* Y7V8MoO32 (space group Ibca, no. 73): ML-r2SCAN CBM effective mass 3.7 m₀
* BaTaPO6 (space group P-1, no. 2): ML-r²SCANh static dielectric constant ε0 12.0
* Bi3YO6 (space group P21/c): ML-HSE06 high-frequency dielectric constant ε∞ 5.50
* Ca3GeO(110) on an InPO4(010) substrate: ML-r²SCAN+rVV10 with HSE06 band edges VBO (Ca3GeO relative to InPO4) 3.86 eV
* Li4Al11Ga3Pt3 (space group C2/m): ML-r2SCAN ωp 3.81 eV
* non-crystalline Se-Ge-As (33 at.% Ge and 19 at.% As, balance Se): ML-r²SCAN+D3 (remark: a learned potential made the glass) ΔE_form -0.09 eV per atom
* Ba3Mg2Cu2P4 (space group P-3m1, no. 164): ML-HSE06 with spin-orbit coupling where it matters, averaged at 300 K, over all directions ⟨mh*⟩ (HSE06) 0.35 m₀
* Mo21As3Se32 (space group Ibam, no. 72), temperature: 300 K: ML-r2SCAN lattice thermal conductivity κl in the absence of isotopic disorder 4.0 W m-1 K-1
* Nb3Sb3O13 (space group Cmc21): ML-r2SCAN κL (avg., isotopically pure, 300 K, r2SCAN-BTE) 1.90 W m-1 K-1
* non-crystalline Si-La-O (cation ratio Si:La = 81:19): ML-r²SCAN+rVV10 (remark: a learned potential made the glass) modulus of elasticity in tension 65 GPa
* Mg2Al2O5 (space group P2/m, no. 10), carriers: holes: ML-HSE06 with spin-orbit coupling where it matters, averaged at 300 K ⟨mh*⟩ (HSE06) 2.69 m₀
* Sr21Ca7TiAs3O8 (space group P-43m, no. 215): ML-r2SCAN heat of formation -1.40 eV per atom
* Sr4AlRu2O9 (space group Cmmm, no. 65): ML-HSE06 estimated band gap 0.86 eV
* magnesium hexafluorogermanate (space group R-3, no. 148): ML-r²SCAN+U and HSE06 static dielectric constant ε0 4.65
* (110) ScVAs surface (space group Pnma, no. 62): ML-r2SCAN workfunction 3.54 eV
* Sc3Nb3Ga2Si6Se (space group P-62m, no. 189): ML-r2SCAN average linear thermal expansion coefficient at 300 K 9.8 ppm/K
* La2SnO (space group Cmcm, no. 63): ML-r2SCAN estimated band gap 0.00 eV
* SiO2/HfO2 (amorphous, dipole layer: Ti oxide, cation dose: 10.9×10¹⁴/cm²): ML-r2SCAN (remark: a learned potential made the glass; this method failed a lab check; the HfO2 is largely crystalline) ΔVth -0.090 V
* Pr2Cd2SbPSe2 (space group Fdd2, no. 43): ML-r²SCAN+rVV10 hole mass 0.42 m₀
* Sr9Al4Zn2Ag17Sn21 (space group C2/m, no. 12), neutral vacancy on the Zn sublattice (V_Zn), Zn-rich chemical potentials: ML-r2SCAN formation energy 0.55 eV
* Zr2Ru6C (space group I4/mmm), (103) surface: ML-r2SCAN workfunction 4.25 eV
* junction between InAs and In0.125Ga0.875As0.1875Sb0.8125 (substrate: InAs0.5625Sb0.4375(001)): ML-HSE06 + SOC (remark: this method failed a lab check) CBO (In0.125Ga0.875As0.1875Sb0.8125 relative to InAs) 0.51 eV
* (010) Ta5Pd2Si2 surface (space group Pnma, no. 62): ML-RPBE adsorption energy of atomic chlorine at the GGA-RPBE level -2.00 eV
* scandium(III) telluride (space group R-3m, no. 166): ML-r²SCAN and r²SCAN+rVV10 static dielectric constant ε0 19.8
* non-crystalline B-Fe-Zr (42 at.% Fe and 3 at.% Zr, balance B): ML-r2SCAN (remark: a learned potential made the glass) volumetric mass density 6.40 g/cc
* single-layer SnSe2/Ru(0001): ML-r²SCAN+rVV10 work of separation without relaxation 5.22 J/m^2
* La4Pd12Cu (space group Im-3m): ML-r2SCAN rigidity modulus 31.7 GPa
* amorphous Al74Si21Mg5 oxide: ML-r2SCAN (remark: a learned potential made the glass) estimated band gap including tail states 4.24 eV
* (010) LaY3Cr3O8 surface (space group Cmc2_1, no. 36): ML-r2SCAN surface energy σ 1.17 J/m^2
* non-crystalline barium zirconium silicon oxide (Ba0.68Zr0.18Si0.14O1.32): ML-r²SCAN+rVV10 (remark: a learned potential made the glass) modulus of elasticity in tension 49.5 GPa
* Cd4OF6 (space group P6_3mc, no. 186): ML-r2SCAN hole mass 9.5 m₀
* (110) DyCr4Ge surface (space group Cmmm, no. 65): an ML model of the study of adsorption in HSE06+D4 (starting from r²SCAN's structures) E_ads(H) from HSE06+D4 -1.04 eV